Surrogate-model predictions

ML-r2SCAN gives interstitial W (W_{i}) diffusion in InP (F-43m) (zinc-blende, charge state +6) a migration barrier of 2.67 eV. surrogate HSE06 predicts that interstitial S (S_{i}) diffusion in ZnTe (F-43m) (zinc-blende, charge state 0) has a migration barrier of 0.64 eV. ML-HSE06 gives interstitial Mn (Mn_{i}) diffusion in ZrO2 (P21/c) (monoclinic, charge state +4) a migration barrier of 2.38 eV. ML-estimated r2SCAN gives interstitial Co (Co_{i}) diffusion in SnO2 (P42/mnm) (rutile, charge state +1) a migration barrier of 0.48 eV. estimated r2SCAN predicts that S migration by the interstitial mechanism in ZrSiO4 (I41/amd) (zircon-type, charge -2) has a migration barrier of 0.34 eV. estimated HSE06 predicts that interstitial Pt (Pt_{i}) diffusion in TiO2 (P42/mnm) (rutile, charge state +4) has a migration barrier of 1.83 eV. estimated r2SCAN predicts that Cu migration by the vacancy mechanism in TiC (Fm-3m) (rock-salt, on C's site, paired with a vacancy of C) has a migration barrier of 4.36 eV. ML-r2SCAN gives Ta migration by the interstitial mechanism in GaAs (F-43m) (zinc-blende, charge +4) a migration barrier of 2.08 eV.